Estimated by a model fitted to DFT

wurtzite GaN in P63mc, vacancy of N next to interstitial Ga | ML-predicted HSE | binding energy of the complex for Fermi energy at the conduction band edge (positive means attraction) 3.41 eV
Si2N2O in Cmc21, Hf on Si's site next to N on O's site | ML-estimated HSE | binding energy of the complex for Hf<sub>Si</sub><sup>×</sup> + N<sub>O</sub><sup>×</sup> -> (Hf<sub>Si</sub>–N<sub>O</sub>)<sup>×</sup> (positive means attraction) -0.1 eV